Neural-network predictions for known or invented materials (not calculations)

With ML-r2SCAN+rVV10, we obtain for As$_{4}$Sb$_{2}$Zn$_{3}$ (P2$_{1}$/c, no. 14) a shear modulus of 30 GPa.

Calculations on Nb$_{4}$O$_{26}$SnTi$_{7}$ (P2/m, no. 10) with ML-r2SCAN yield a shear modulus of 83 GPa.

Calculations on SmZnPO (R-3m) with ML-r2SCAN yield a shear modulus of 61 GPa.

Calculations on BiF$_{14}$LiMg (F$\bar{4}$3m, no. 216) with ML-r2SCAN yield a shear modulus of 7 GPa.

Calculations on Ga3Cu3NiPt4Rh (R-3m) with ML-r2SCAN yield a shear modulus of 59 GPa.

Calculations on SiGeS4 (P4/nmm) with ML-r2SCAN yield a shear modulus of 12 GPa.

With ML-r2SCAN, we obtain for Ca4Mg7In2Pt (Pmm2) a shear modulus of 21 GPa.

With ML-r2SCAN, we obtain for Na3P (P-6) a shear modulus of 15 GPa.

With ML-r2SCAN+rVV10, we obtain for CaO$_{6}$V$_{2}$ (I4/mmm, no. 139) a shear modulus of 59 GPa.

Calculations on Y6PdSe3S2 (C2/m) with ML-r2SCAN yield a shear modulus of 44 GPa.

Calculations on MnTa$_{2}$V (P4/mmm, no. 123) with ML-r2SCAN yield a shear modulus of 90 GPa.

Calculations on CaRu4C4 (I4/m) with ML-r2SCAN yield a shear modulus of 82 GPa.

Calculations on GeO$_{3}$Zn$_{2}$ (Pma2, no. 28) with ML-r2SCAN yield a shear modulus of 25 GPa.

Calculations on SeSi$_{3}$Te$_{2}$ (P$\bar{3}$m1, no. 164) with ML-r2SCAN+rVV10 yield a shear modulus of 48 GPa.

Calculations on FKO$_{10}$V$_{4}$ (R3, no. 146) with ML-r2SCAN yield a shear modulus of 23 GPa.

With ML-r2SCAN, we obtain for Ba$_{4}$BiO$_{6}$ (R$\bar{3}$c, no. 167) a shear modulus of 34 GPa.

With ML-r2SCAN+rVV10, we obtain for AgAs$_{2}$Ga$_{3}$Te$_{2}$ (P$\bar{4}$m2, no. 115) a shear modulus of 26 GPa.

With ML-r2SCAN+rVV10, we obtain for V$_{11}$ZnH$_{29}$C$_{6}$N$_{11}$O$_{12}$ (P1, no. 1) a shear modulus of 21 GPa.

With ML-r2SCAN, we obtain for AuHf$_{4}$Pd (P4/mmm, no. 123) a shear modulus of 56 GPa.

Calculations on Hf$_{4}$Mo$_{3}$O$_{9}$PdRu$_{12}$ (Pm, no. 6) with ML-r2SCAN yield a shear modulus of 114 GPa.

With ML-r2SCAN, we obtain for CoIr$_{2}$Nb (Cmcm, no. 63) a shear modulus of 145 GPa.

Calculations on Cd$_{9}$CuLa$_{2}$Rh$_{4}$Sn$_{6}$ (P1, no. 1) with ML-r2SCAN yield a shear modulus of 33 GPa.

Calculations on CuHf$_{2}$Os (Fm$\bar{3}$m, no. 225) with ML-r2SCAN yield a shear modulus of 61 GPa.

With ML-PBEsol, we obtain for LuScO3 (P-4n2) a shear modulus of 74 GPa.